Predictions of a model fitted to DFT (not simulated directly)

* ordered ScAuSn0.5Si0.5 (R3m, no. 160): ML-r²SCAN electron effective mass along c 0.91 m0
* Ca4Sc6O13 (I-43m): ML-r²SCAN effective g33 along the optimum direction 38 mV m/N
* CaZrTeO6 (P-31c, no. 163): ML-r²SCAN effective mass of the electron polaron 1.64 m0
* LiMnMoO4F (110) (C2/c, no. 15): ML-r²SCAN estimated E_gap at the surface 2.40 eV
* La2Te3 (P-43m, no. 215): ML-r2SCAN+rVV10 F_vib including zero-point energy at 298 K -64 meV/atom
* RuSe2(100) on BAs(110): ML-r2SCAN+rVV10 interfacial dipole energy -0.47 eV
* V2Rh3Pt3 (Pm, no. 6): ML-r²SCAN ε″ (interband, 1 eV) 48.7
* LiSrInS3 (001) (Pnma, no. 62): ML-r²SCAN filled surface-state position with respect to the VB maximum 0.273 eV